Estimated by a model fitted to DFT

Crystal & Space group & Case & Theory & Remark & Result \\
\hline
ZnSe & - & Ge interstitial, q = 0, zinc-blende & ML-estimated HSE06 & - & activation energy for migration 0.68 eV \\
wurtzite ZnO & - & substitutional La on the Zn sublattice paired with S on the O site & ML-HSE06 & - & binding energy (positive if they attract) (La_Zn(+1) + S_O(0) → La_Zn–S_O(+1)) -0.16 eV \\
h-BN & P63/mmc & Re atom occupying a B site paired with interstitial Li & estimated HSE06 & - & binding energy (positive if they attract) (Re_B(-1) + Li_i(0) → Re_B–Li_i(-1)) 3.56 eV \\
zinc-blende ZnS & F-43m & Re-on-Zn substitution with Be occupying one Zn site as its nearest neighbour & surrogate HSE06 & - & binding energy associated with Be_Zn(0) + Re_Zn(+2) → Be_Zn–Re_Zn(+2) 0.14 eV \\
β-Si3N4 & - & C at a Si site paired with C on the Si site & estimated HSE06 & shallow levels aren't counted & ε(-2/-4) referenced to the valence band edge 4.86 eV \\
monoclinic HfO2 & - & diffusing P interstitials [+3] & ML-HSE06 & - & migration barrier 2.59 eV \\
α-quartz SiO2 & P3221 & Na_Si-Cr_i complex & ML-estimated HSE06 & - & reaction energy gain for Na_Si(-3) + Cr_i(+1) → Na_Si–Cr_i(-2) 3.59 eV \\
In0.5Ga0.5As, with In and Ga in alternate (001) planes (the real alloy is mostly random) & - & nearest-neighbour configuration of one C atom in place of a host As atom and the La_In substitutional defect & surrogate HSE06 & - & equilibrium binding energy at the valence band's top 0.26 eV \\
diamond cubic Si & - & nearest-neighbor pair of Ge replacing a Si atom and an As_Si substitution & ML-estimated HSE06 & - & binding energy when E_F lies at mid-gap -0.01 eV \\
wurtzite AlN & P63mc & gallium at an aluminum site paired with interstitial lithium & ML-HSE06 & shallow levels aren't counted & +1/-1 ionization level above the VBM 5.27 eV \\
Hf0.5Zr0.5O2 in hafnia's polar orthorhombic form, with Hf and Zr in alternate (001) planes & - & V_Hf vacancy beside Y on the Hf site & ML-estimated HSE06 & - & binding energy (positive if they attract) (Y_Hf(-1) + v_Hf(-2) → Y_Hf–v_Hf(-3)) 0.05 eV \\
cubic ZnTe & - & one Cu atom in an interstitial position immediately neighbouring the Ta_Zn substitutional defect & ML-estimated HSE06 & shallow levels aren't counted & E(0/-1) − E_VBM 2.22 eV \\
InGaZnO4 & P2/m & substitutional Sn on the In sublattice beside Hf on the Zn site, an ordered alloy & ML-predicted HSE06 & - & binding energy for Hf_Zn(+2) + Sn_In(+1) → Hf_Zn–Sn_In(+3) -0.5 eV \\
monoclinic Ga2O3 & - & single Ta atom replacing Ga in the first coordination shell of one C atom in place of a host Ga atom & estimated HSE06 & - & binding energy (positive if they attract) (between neutral defects) 0.71 eV \\
zinc-blende InP & F-43m & B on In's site next to P on In's site & estimated HSE06 & - & binding energy (attraction positive) for B_In(0) + P_In(+1) → B_In–P_In(+1) 0.12 eV \\
wurtzite GaN & - & Li on Ga's site next to Mo on Ga's site & ML-HSE06 & shallow levels aren't counted & location of ε(0/-1) above the valence band edge 2.44 eV \\
tetragonal SrTiO3 & - & single B atom replacing Ti and C at an interstitial site side by side & surrogate HSE06 & - & binding energy (positive if they attract) (B_Ti(-1) + C_i(+1) → B_Ti–C_i(0)) 1.46 eV \\
alpha-Al2O3 & - & complex of a C_Al substitution and a Cr interstitial & ML-estimated HSE06 & shallow levels aren't counted & -2/-3 ionization level above the VBM 6.44 eV \\
sinoite (Si2N2O) & - & O_Si-F_i pair & ML-HSE06 & shallow levels aren't counted & CBM-referenced depth of ε(0/-1) 3.74 eV \\
rutile GeO2 & - & Be_Ge substitutional defect in the first coordination shell of substitutional As on the O site & ML-predicted HSE06 & - & fixed-charge binding energy for As_O(0) + Be_Ge(-2) → As_O–Be_Ge(-2) 0.62 eV \\
zinc-blende AlAs & F-43m & complex of substitutional Ge on the Al site and Te on the As sublattice at nearest-neighbour separation & estimated HSE06 & - & binding energy (positive if they attract) (Ge_Al(+1) + Te_As(+1) + 2 e⁻ → Ge_Al–Te_As(0)) 0.13 eV \\
baddeleyite (ZrO2) & - & Ti occupying one Zr site immediately neighbouring Ti at a site normally held by Zr & ML-estimated HSE06 & - & complex binding energy for total charge +1 0.17 eV \\
rhombohedral LaAlO3 & - & first-neighbour pair formed by Mg on the Al sublattice and one Sc atom in place of a host Al atom & ML-HSE06 & shallow levels aren't counted & +1/0 transition level relative to the CBM (downward) 4.98 eV \\
Ge & Fd-3m & Cu migration by the interstitial mechanism, diamond-cubic, charge +2 & surrogate r2SCAN & - & energy barrier for diffusion (excluding formation) 0.16 eV \\